Estimates for ideal, clean interfaces

face-centered cubic Au(111)/α-Al(110) interface / estimated r2SCAN+rVV10 / interfacial work of separation 2.5 J m-2
tetragonal TaO2(100)/hexagonal MoP(0001) interface / estimated r2SCAN+rVV10 / interfacial work of separation 3.2 J m-2
orthorhombic SnWO4(010)/rhombohedral MgB9N(0001) interface / estimated r2SCAN+rVV10 / interfacial work of separation 0.9 J m-2
tetragonal TlAlF4(001)/SiO2(001) [P4_12_12] interface / estimated r2SCAN+rVV10 / interfacial work of separation 0.9 J m-2